Rough figures, taken from calculations and perturbed at random.

Approximate r2SCAN+rVV10 predicts the work per unit area to rigidly separate the interface for an Ag(110) contact to single-layer HfS$_{2}$ to be about 0.9 J/m².
Estimated work per unit area to rigidly separate the interface for an AuIn$_{2}$(111) contact to single-layer arsenene (approximate r2SCAN+rVV10): 0.4 J/m².
What does approximate r2SCAN+rVV10 give for the work per unit area to rigidly separate the interface of a Ti(10$\bar{1}$0) contact to single-layer InSe (remark: the sheet didn't stay whole)? about 5.58 J/m².
Going by approximate r2SCAN meta-GGA, the unrelaxed W$_{ad}$ for largely disordered Pb$_{3}$Ti on top of amorphous ZrO$_{2}$ (remark: a learned potential made the glass) should be 1.2 J/m².
Evaluating the unrelaxed W$_{ad}$ for CdZr on top of amorphous Al$_{2}$O$_{3}$ (remark: a learned potential made the glass) with approximate r2SCAN meta-GGA gives about 1.27 J/m².
Going by approximate r2SCAN+rVV10, the work per unit area to rigidly separate the interface for monolayer PtS2 on Hf(10-10) (remark: the sheet didn't stay whole) should be about 7.11 J/m².
[approximate r2SCAN+rVV10] The work per unit area to rigidly separate the interface for a Ti(10$\bar{1}$1) contact to single-layer α-In$_{2}$Se$_{3}$ (tetrahedral In down) (remark: the sheet didn't stay whole) is 6.27 J/m².
In approximate r2SCAN+rVV10, the work per unit area to rigidly separate the interface associated with a TaS$_{2}$ contact to single-layer arsenene is about 0.18 J/m².
According to approximate r2SCAN meta-GGA, the unrelaxed W$_{ad}$ for crystalline Sc$_{3}$Zr on top of amorphous Al$_{2}$O$_{3}$ (remark: a learned potential made the glass) equals 4.5 J/m².
The approximate r2SCAN meta-GGA unrelaxed W$_{ad}$ for crystalline W on top of amorphous Al$_{2}$O$_{3}$, interfacial oxygen 7 nm⁻² (remark: a learned potential made the glass) is 1.87 J/m².
The unrelaxed W$_{ad}$ obtained with approximate r2SCAN meta-GGA for crystalline TaC on top of amorphous ZrO$_{2}$, interfacial oxygen 2 nm⁻² (remark: a learned potential made the glass) is 3.75 J/m².
Next is largely disordered OsZr on amorphous HfO2 with 2 O/nm² between them (remark: a learned potential made the glass), where approximate r2SCAN meta-GGA puts the unrelaxed W$_{ad}$ at about 4.52 J/m².
